Machine-learning estimates, not calculations

ML-estimated HSE06 gives the C_N-P_N pair in beta-Si3N4 a binding energy at E_F = mid-gap of 0.12 eV. estimated HSE06 gives a complex of a Br_O substitution and zirconium at a gallium site in β-Ga2O3 [C2/m] a binding energy (positive if they attract) (Br_O(+1) + Zr_Ga(+1) → Br_O–Zr_Ga(+2)) of -0.77 eV. estimated HSE06 predicts that substitutional C on the N site with P on the Al sublattice as its nearest neighbour in wurtzite AlN has a binding energy of the pair in charge state +1 of 2.39 eV. surrogate HSE06 gives rhenium on the hafnium site beside nitrogen substituting for oxygen in baddeleyite-type HfO2 an energy gain upon N_O(-1) + Re_Hf(-1) → N_O–Re_Hf(-2) of 0 eV. estimated HSE06 predicts that the Ag-on-C substitution directly beside the P-on-Si substitution in 4H-SiC has a binding energy (positive if they attract) (Ag_C(-1) + P_Si(+1) → Ag_C–P_Si(0)) of 1.65 eV. ML-estimated HSE06 predicts that Re substituting for Al and Ti occupying one Al site on neighbouring sites in alpha-Al2O3 has a complex binding energy for total charge +4 of -1.34 eV. ML-predicted HSE06 gives I on N's site next to Sr on B's site in cubic BN a binding energy (positive if they attract) (I_N(+2) + Sr_B(+1) → I_N–Sr_B(+3)) of 0.69 eV. estimated HSE06 predicts that the Be_Zr substitutional defect in the first coordination shell of Ga on the Hf sublattice in Hf0.5Zr0.5O2 in hafnia's polar orthorhombic form, with Hf and Zr in alternate (001) planes has a fixed-charge binding energy (q = +1) of 1.21 eV. ML-HSE06 predicts that P on N's site next to interstitial Cl in Si2N2O [Cmc21] has a binding energy for all-neutral constituents of 0.91 eV. estimated HSE06 predicts that a H_i interstitial beside interstitial Cu in wurtzite GaN has a binding energy (positive if they attract) (Fermi level at the valence band's top) of -0.75 eV. estimated HSE06 predicts that a Li atom at an interstitial site beside substitutional Al on the Ga sublattice in zinc-blende GaAs [F-43m] has an association energy for Al_Ga(0) + Li_i(+1) → Al_Ga–Li_i(+1) of -0.06 eV. ML-HSE06 gives a nearest-neighbor pair of substitutional tantalum on the zirconium sublattice and aluminum replacing a zirconium atom in monoclinic ZrO2 a binding energy (positive if they attract) (Al_Zr(0) + Ta_Zr(+1) → Al_Zr–Ta_Zr(+1)) of 0.14 eV. ML-predicted HSE06 gives an extra, interstitial Fe atom beside a Na_Y substitution in cubic Y2O3 [Ia-3] a neutral-state association energy of 5.79 eV. estimated HSE06 predicts that S in place of one Ge atom next to a H atom at an interstitial site in SiGe, ordered as zinc blende (the real alloy is random) has a binding energy (positive if they attract) (S_Ge(+2) + H_i(-1) → S_Ge–H_i(+1)) of 1.45 eV. estimated HSE06 gives the Ca_W-V_Se pair in 2H-WSe2 [P63/mmc] a binding energy for all-neutral constituents of 1.47 eV. ML-estimated HSE06 gives the Ag-on-La substitution in the first coordination shell of Ge substituting for La in hexagonal La2O3 a binding energy of the pair in charge state +2 of 0.47 eV. ML-estimated HSE06 gives an extra Cu atom between lattice sites and B occupying one Mo site side by side in 2H-MoS2 [P63/mmc] a stabilization energy of the pair in B_Mo(-3) + Cu_i(+1) → B_Mo–Cu_i(-2) of 2.03 eV. ML-predicted HSE06 gives a nearest-neighbor pair of a K_i interstitial and a titanium atom occupying a zinc site in wurtzite ZnO [P63mc] a binding energy associated with Ti_Zn(+1) + K_i(+1) + e⁻ → Ti_Zn–K_i(+1) of -0.3 eV. ML-HSE06 gives the F-on-Te substitution paired with an interstitial Fe atom at nearest-neighbour distance in zinc-blende CdTe a binding energy (positive if they attract) (F_Te(+1) + Fe_i(0) → F_Te–Fe_i(+1)) of 0.38 eV. ML-predicted HSE06 gives interstitial N next to interstitial vanadium in c-Si a pair binding energy (neutral defects, positive means attraction) of 2.41 eV. surrogate HSE06 predicts that chlorine in place of one selenium atom paired with yttrium replacing a zinc atom in zinc-blende ZnSe [F-43m] has a Fermi-level-dependent binding energy at the valence band's top of -0.28 eV. ML-predicted HSE06 gives the first-neighbour pair formed by Sr on the In sublattice and the Ta-on-In substitution in bixbyite In2O3 [Ia-3] an energy lowering upon pairing, Sr_In(-1) + Ta_In(+2) → Sr_In–Ta_In(+1) of 0.97 eV. surrogate HSE06 gives gallium substituting for hafnium paired with lanthanum on the hafnium site in hafnon, HfSiO4 a binding energy (Fermi level at the valence band's top) of 0.42 eV.